Predictions of a model fitted to DFT for possibly hypothetical materials (not first-principles results).

| Formula | Space group | Functional | Debye-averaged speed of sound [km s⁻¹] |
|---|---|---|---|
| W₃Ta₃Si₄ | Amm2 | ML-DFT (r2SCAN) | 3.5 |
| K2PdCl6 | P63mc | ML-DFT (r2SCAN) | 1.9 |
| Zn₂HfCa₄ | R-3m | ML-DFT (r2SCAN) | 2.3 |
| SnPtPd₄ | Cmmm | ML-DFT (r2SCAN) | 2.2 |
| Ti14Al9Zn7MoIr14W14 | R3m | ML-DFT (r2SCAN) | 3.2 |
| Mg₅Sc₄Ca | P4/mmm | ML-DFT (r2SCAN) | 3.8 |
| CoHf₄C₂ | Cmcm | ML-DFT (r2SCAN) | 3.4 |
| Mg7Au2Sb | P3m1 | ML-DFT (r2SCAN) | 2.3 |